Compound  Space group  Case  Method  Remark  Result
LiCaLaTeO6  Pc  -  ML-r2SCAN  -  G-modulus 54 GPa
La2AgGeSe5  Cmc2_1  -  ML-r2SCAN+rVV10  -  bulk elastic modulus 59 GPa
amorphous As27Si8S65  -  -  ML-r2SCAN+D3  a learned potential made the glass  estimated bandgap without tail states 2.32 eV
V3Ge  P4_2/n  (110) face  ML-RPBE  -  adsorption energy of atomic hydrogen at the GGA-RPBE level -0.79 eV